Surrogate-model predictions

Crystal  Theory  Remark  Work of separation [J/m²]
Mg(101̄0)/Nb₃Ge(100) junction  estimated r²SCAN+rVV10  -  2.5
Pd₃P₂S₈(0001)/InGaO₃(0001) junction  estimated r²SCAN+rVV10  -  0.5
PdTe₂(0001)/PtSn(101̄1) junction  estimated r²SCAN+rVV10  -  1.4
Mo₅Ge₃(101)/Hf₃Ge₂(110) junction  estimated r²SCAN+rVV10  -  4.2
Fm-3m PtIn2(111) on R3m InSe(0001)  estimated r²SCAN+rVV10  this method failed a lab check: work of separation  0.4
Pm(0001)/BaTiF₆(112̄0) junction  estimated r²SCAN+rVV10  this method failed a lab check: work of separation  1.6
RuAl(110)/CaNb₂O₆(010) junction  estimated r²SCAN+rVV10  this method failed a lab check: work of separation  1.5
Co₂Al₉(001)/ZnSnSb₂(100) junction  estimated r²SCAN+rVV10  this method failed a lab check: work of separation  1.4